# Values estimated by a neural network for possibly hypothetical materials

We ran ML-r2SCAN on hexagonal Zr2PdAl3 (#194) and found that its plasma energy ħω_p is 3.13 eV. When Sc3SiC (P4/mbm) is calculated with ML-r2SCAN, the r2SCAN plasma frequency is 2.89 eV. When orthorhombic Hf5CuC6 (#65) is calculated with ML-r2SCAN, the plasma energy ħω_p is 3.78 eV. When tetragonal CaPd14Zn (#123) is calculated with ML-r2SCAN, the plasma energy ħω_p is 4.12 eV. We ran ML-r2SCAN on monoclinic IrAsTe4 (#10) and found that its plasma energy ħω_p is 3.89 eV. We ran ML-r2SCAN on orthorhombic Ba2Sr6CdSn12Pt3 (#69) and found that its plasma energy ħω_p is 2.18 eV. We ran ML-r2SCAN on monoclinic Zn2RhP2 (#12) and found that its plasma energy ħω_p is 3.70 eV. We ran ML-r2SCAN on HfTiCrCo (P21/c) and found that its plasma energy ħω_p is 3.00 eV.